One useful number: Mn0.9506Na0.0294Mg0.01Ca0.01CO3 (R-3c) has an ML-estimated elastic stiffness constant C12 of 62 gigapascals.